Estimated by a model fitted to DFT

trigonal SnS2(0001) grown on hexagonal AlN(0001)B by ML-estimated r2SCAN+rVV10 -> ideal work of separation 0.81 J m⁻²
hexagonal Ni3N(10-11) grown on orthorhombic SiS2(100) by ML-estimated r2SCAN+rVV10 (remark: this method failed a lab check: work of separation) -> ideal work of separation 1.32 J m⁻²
Fm-3m AcH2(110) on P4/mmm NbRu(110) by ML-estimated r2SCAN+rVV10 -> ideal work of separation 2.55 J m⁻²
V(110) on CdF2(110) (fluorite structure) by ML-estimated r2SCAN+rVV10 (remark: this method failed a lab check: a work of adhesion's change between two substrates) -> ideal work of separation 2.8 J m⁻²
hexagonal TaGe2(10-10) grown on hexagonal CdS(11-20) by ML-estimated r2SCAN+rVV10 (remark: this method failed a lab check: work of separation) -> ideal work of separation 1.35 J m⁻²
Al(001)–Al-terminated 211 MAX-structured Ti2AlC(0001) interface by ML-estimated r2SCAN+rVV10 (remark: this method has passed no lab check, and failed one on pairs that react) -> ideal work of separation 2.19 J m⁻²
tetragonal FePt(101) grown on cubic SrSe(100) by ML-estimated r2SCAN+rVV10 (remark: this method failed a lab check: work of separation) -> ideal work of separation 0.99 J m⁻²
R-3c Al2O3(11-23) on R-3m KSmS2(10-11) by ML-estimated r2SCAN+rVV10 -> ideal work of separation 1.06 J m⁻²
P6322 BaAl2O4(0001) on Pnma BaI2(001) by ML-estimated r2SCAN+rVV10 -> ideal work of separation 0.98 J m⁻²
P63/mmc GaSe(0001) on P-4m2 HgCdTe2(112) [zincblende (110)] by ML-estimated r2SCAN+rVV10 -> ideal work of separation 0.2 J m⁻²
cubic LaRu2(100) grown on cubic Nb3Au(100) by ML-estimated r2SCAN+rVV10 -> ideal work of separation 4.61 J m⁻²
cubic ThN(111) grown on orthorhombic CuSbS2(001) by ML-estimated r2SCAN+rVV10 (remark: this method failed a lab check: work of separation) -> ideal work of separation 3.58 J m⁻²
Pb(001)–Ti-terminated Mn5Si3-structured Ti5Si3(10−11) interface by ML-estimated r2SCAN+rVV10 (remark: this method has passed no lab check, and failed one on pairs that react) -> ideal work of separation 1.91 J m⁻²
orthorhombic IrGe(001) grown on monoclinic Cu6Sn5(001) by ML-estimated r2SCAN+rVV10 -> ideal work of separation 2.63 J m⁻²
hexagonal Lu(0001) grown on hexagonal Hf5Ge3(0001) by ML-estimated r2SCAN+rVV10 -> ideal work of separation 2.91 J m⁻²
orthorhombic FeAl3Si2(110) grown on trigonal CaCd2Sb2(0001) by ML-estimated r2SCAN+rVV10 (remark: this method failed a lab check: work of separation) -> ideal work of separation 1.27 J m⁻²